Estimates for ideal, clean interfaces

crystal, functional, remark, result
Pm-3n Nb3Sn(100) on F-43m InP(100), ML-estimated r2SCAN+rVV10, this method failed a lab check: work of separation, separation work 3.06 J/m2
P6/mmm ZrB2(11-20) on I4/mmm OsAl2(101), ML-estimated r2SCAN+rVV10, this method failed a lab check: work of separation, separation work 3.76 J/m2
Pt₂Si(101) (I4/mmm)/SrIn₂O₄(001) (Pnma) junction, ML-estimated r2SCAN+rVV10, this method failed a lab check: work of separation, separation work 1.5 J/m2
HfTe₅(010) (Cmcm)/PtSn(101̄1) (P6₃/mmc) junction, ML-estimated r2SCAN+rVV10, -, separation work 1.01 J/m2
PdHg(101) (P4/mmm)/AlN(101̄0) (P6₃mc) junction, ML-estimated r2SCAN+rVV10, this method failed a lab check: work of separation, separation work 1.79 J/m2
SrMg₂Sb₂(0001) (P3̄m1)/Cu₂CdGeSe₄(001) (I4̄2m) junction, ML-estimated r2SCAN+rVV10, -, separation work 0.71 J/m2
tungsten carbide-structured TaN(101̄0)/CuZn(110) interface, ML-estimated r2SCAN+rVV10, "this method has passed no lab check, and failed one on pairs that react", ideal work of separation (W_sep) 1.79 J/m2
NdGaO₃(100) (Pnma)/BaF₂(110) (Fm3̄m) junction, ML-estimated r2SCAN+rVV10, -, separation work 0.91 J/m2
SrTiO₃(110) (Pm3̄m)/PtO₂(100) (Pnnm) junction, ML-estimated r2SCAN+rVV10, -, separation work 2.11 J/m2
RhSi(110)/K(110) interface, ML-estimated r2SCAN+rVV10, "this method has passed no lab check, and failed one on pairs that react", ideal work of separation (W_sep) 1.28 J/m2
RuSi(110)/La(111) interface, ML-estimated r2SCAN+rVV10, "this method has passed no lab check, and failed one on pairs that react", ideal work of separation (W_sep) 2.74 J/m2
Fm-3m Ag(111) on Pm-3m CsCl(110), ML-estimated r2SCAN+rVV10, this method failed a lab check: work of separation, separation work 0.39 J/m2
ZrRh₃(100) (Pm3̄m)/ZnIn₂Se₄(100) (I4̄) junction, ML-estimated r2SCAN+rVV10, this method failed a lab check: work of separation, separation work 2.39 J/m2
P-6m2 WC(10-11) on Pm-3m LaPd3(100), ML-estimated r2SCAN+rVV10, -, separation work 3.7 J/m2
V₂MoO₈(010) (Cmm2)/K₂PtCl₄(100) (P4/mmm) junction, ML-estimated r2SCAN+rVV10, -, separation work 0.32 J/m2
R-3m Bi(01-12) on Fddd TiSi2(111), ML-estimated r2SCAN+rVV10, -, separation work 0.96 J/m2